Surrogate-model predictions

With ML-estimated r2SCAN+rVV10, we obtain for LiTaO<sub>3</sub> (11−20) covered by Cu (001) (remark: this method failed a lab check: a work of adhesion's change between two substrates) a W<sub>sep</sub> of 0.97 J m⁻².
Calculations on Fm-3m CoSi2(110) on Cmce P(010) with ML-estimated r2SCAN+rVV10 (remark: this method failed a lab check: work of separation) yield a W<sub>sep</sub> of 1.13 J m⁻².
Calculations on NdSe (100) grown on SrSn<sub>2</sub>As<sub>2</sub> (0001) with ML-estimated r2SCAN+rVV10 yield a W<sub>sep</sub> of 0.66 J m⁻².
With ML-estimated r2SCAN+rVV10, we obtain for Pm-3m BaNbO3(110) on Pnma SrRuO3(010) a W<sub>sep</sub> of 1.48 J m⁻².
Calculations on Pnma Pd3B(001) on Pm-3m NbRh3(100) with ML-estimated r2SCAN+rVV10 yield a W<sub>sep</sub> of 4.05 J m⁻².
With ML-estimated r2SCAN+rVV10, we obtain for Co<sub>2</sub>MnAl (100) grown on Cu<sub>2</sub>WS<sub>4</sub> (001) (remark: this method failed a lab check: work of separation) a W<sub>sep</sub> of 1.47 J m⁻².
With ML-estimated r2SCAN+rVV10, we obtain for P63/mmc InSe(0001) on P21/m In6S7(101) a W<sub>sep</sub> of 0.24 J m⁻².
With ML-estimated r2SCAN+rVV10, we obtain for ScAl<sub>3</sub> (100) grown on tetragonal PbTiO<sub>3</sub> (100) (remark: this method failed a lab check: work of separation) a W<sub>sep</sub> of 2.13 J m⁻².